Machine-learning estimates, not calculations

[ML-r²SCAN+rVV10] TaO₂ (100) on top of CuGaSe₂ (103) (remark: this method failed a lab check: work of separation): work of separation = 0.8 J/m²
[ML-r²SCAN+rVV10] LaSe (100) on top of NdTe (100): work of separation = 1.3 J/m²
[ML-r²SCAN+rVV10] BP (110) on top of OsSi (100): work of separation = 2.9 J/m²
[ML-r²SCAN+rVV10] hexagonal La (0001) on top of MgBr₂ (0001) (remark: this method failed a lab check: work of separation): work of separation = 0.4 J/m²
[ML-r²SCAN+rVV10] YAg (100) on top of Ti₈Se₃ (001): work of separation = 2.5 J/m²
[ML-r²SCAN+rVV10] Fm-3m YP(100) on P63/mmc Lu(10-10): work of separation = 1.8 J/m²
[ML-r²SCAN+rVV10] NiGe (101) on top of CsICl₂ (011̄2) (remark: this method failed a lab check: work of separation): work of separation = 0.9 J/m²
[ML-r²SCAN+rVV10] Pm-3m RuAl(110) on Pnma SrCaGe(001) (remark: this method failed a lab check: work of separation): work of separation = 2 J/m²
[ML-r²SCAN+rVV10] MoSi₂ (110) on top of Tm (0001): work of separation = 3.7 J/m²
[ML-r²SCAN+rVV10] Nb₂GaC (0001) on top of Y₃Ge₅ (010): work of separation = 3.2 J/m²
[ML-r²SCAN+rVV10] I-42d ZnSnAs2(110) on Fm-3m Mg2Sn(110): work of separation = 1.1 J/m²
[ML-r²SCAN+rVV10] Ni₃Si (111) on top of GaSb (111)B (remark: this method failed a lab check: work of separation): work of separation = 2.2 J/m²
[ML-r²SCAN+rVV10] InGaO₃ (0001) on top of BaGeO₃ (001): work of separation = 1.2 J/m²
[ML-r²SCAN+rVV10] P6/mmm BaAg5(0001) on Cm ScAl3N4(010) [wurtzite (11-20)] (remark: this method failed a lab check: work of separation): work of separation = 1.2 J/m²
[ML-r²SCAN+rVV10] ScGe₂ (001) on top of PdGe (011): work of separation = 1.8 J/m²
[ML-r²SCAN+rVV10] body-centered cubic W (100) on top of Pd₁₃Te₃ (100): work of separation = 5.4 J/m²
[ML-r²SCAN+rVV10] TiAl (001) on top of cubic La (100): work of separation = 2.5 J/m²
[ML-r²SCAN+rVV10] Zn(0001) on Al-ended Ti3AlC2(0001) (312 MAX structure) (remark: this method has passed no lab check, and failed one on pairs that react): work of separation = 1.8 J/m²
[ML-r²SCAN+rVV10] V₃Sb (110) on top of MoSe₂ (0001) (remark: this method failed a lab check: work of separation): work of separation = 2 J/m²
[ML-r²SCAN+rVV10] Ti₃Al (101̄0) on top of MgTe (101̄0) (remark: this method failed a lab check: work of separation): work of separation = 1.5 J/m²
[ML-r²SCAN+rVV10] Ta₂C (0001) on top of SnO (001) (remark: this method failed a lab check: work of separation): work of separation = 1.8 J/m²
[ML-r²SCAN+rVV10] Mn₅Ge₃ (101̄0) on top of LaZn (100): work of separation = 2.5 J/m²
[ML-r²SCAN+rVV10] PrCd (111) on top of KMgF₃ (100) (remark: this method failed a lab check: work of separation): work of separation = 0.7 J/m²
[ML-r²SCAN+rVV10] ThP (100) on top of LiGa (110): work of separation = 1.2 J/m²
[ML-r²SCAN+rVV10] K₂Te (111) on top of BaZrO₃ (100): work of separation = 0.5 J/m²
[ML-r²SCAN+rVV10] β-Co (110) on top of TiAl₃ (112): work of separation = 4.3 J/m²
[ML-r²SCAN+rVV10] BaNb₇O₉ (001) on top of MgPd (100): work of separation = 1.4 J/m²
[ML-r²SCAN+rVV10] Cu₁₅Si₄ (110) on top of CaBr₂ (110) (remark: this method failed a lab check: work of separation): work of separation = 0.4 J/m²
[ML-r²SCAN+rVV10] SrHg (111) on top of BaNiO₃ (101̄0) (remark: this method failed a lab check: work of separation): work of separation = 2 J/m²
[ML-r²SCAN+rVV10] TaB (010) on top of NbTe₂ (201̄): work of separation = 2.6 J/m²
[ML-r²SCAN+rVV10] I4/mmm In(101) on P-3m1 TiSe2(0001): work of separation = 0.6 J/m²
[ML-r²SCAN+rVV10] cubic HfO₂ (111) on top of Rb₂PbCl₆ (111): work of separation = 0.4 J/m²